Estimates, from a fitted model

Columns: ML-estimated bandgap [electronvolts]; ML-estimated linear thermal expansion coefficient [10⁻⁶/K]; ML-estimated thermal conductivity κ [W m⁻¹ K⁻¹]; ML-estimated Debye temperature [K]
Tl8GeS6 (Pna21): 1.52, 20.4, 0.43, 120
Cs₀.₈Rb₀.₂YCdSe₃ (Cmcm): 2.53, 19.5, 0.8, 173
Ag1 Ba4 In1 Te6: 1.59, 16.2, 0.59, 171
Cs4 Dy1 F1 H6 O6: 5.40, 24.4, 0.72, 205
Ag1 Rb1 Se4 Tb2 (Cmcm): 1.76, 15.2, 1.1, 205
ScCuCa₀.₀₄₈Ba₀.₀₀₂O₂: 3.95, 5.6, 5.2, 452
C1 Ce1 O3: 3.11, 13.2, 2.6, 401
Al2 Eu1 In3 Te10 Tl3: 1.29, 15.1, 0.39, 136
Bi4 I3 Li1 O12: 2.97, 18.7, 0.79, 225
Fe₀.₆₇Se₁.₉Te₀.₁: 0.84, 15.4, 1.6, 257
Cr5 O8 Rb1: 2.49, 8.9, 4.8, 542
K₃Ta₂GeO₀.₁₅Se₁₀.₈₅: 1.61, 25.9, 0.64, 157
Cs₂CuBr₂.₂₁F₁.₇₉: 2.18, 26.8, 0.79, 136
Ca6 Ho2 O17 Ti4: 3.75, 11.7, 1.7, 568
Nb₀.₉V₀.₁O₂: 0.54, 5.8, 2.5, 567
Li1 Nd1 O1 Te1: 2.74, 15.9, 2.5, 260
Tb₀.₀₂Bi₀.₉₈VO₄: 2.56, 9.3, 1.9, 307
Ba3 Ga2 O6: 4.27, 12.5, 2.0, 314
CoKO6Si2: 3.07, 10.5, 4.1, 533
As₂H₂₀Pd₂C₆O₅: 3.56, 24.2, 2.0, 254
Li3Ta5O14 (Pbam): 4.27, 9.7, 3.0, 417
Ag1 Cd1 I1 Se1 (Pmma): 2.12, 17.1, 0.47, 123
Zn0.64Mn0.36Te (F-43m): 2.17, 7.5, 3.2, 197
Zn0.99Co0.01Bi2O6 (P42/mnm): 1.62, 6.3, 7.9, 366
Cu1 F6 H8 S4 Si1: 3.04, 21.4, 1.5, 293
Dy₀.₈Tb₀.₂In₃S₆: 1.30, 12.8, 1.0, 271
Ga3 Nd7 O15: 4.94, 9.0, 3.4, 395
CuAs₁.₈₈Sb₀.₁₂O₆: 2.87, 8.6, 7.0, 451
I5 O2 Te2: 1.47, 30.0, 0.62, 115
K₁.₉Rb₀.₁Cd₂Te₃: 2.08, 24.1, 0.58, 144
As2 Cs1 Mn1 Se8: 1.58, 21.0, 0.9, 152
Br6Pb4Se0.76S0.24: 2.60, 28.7, 0.34, 123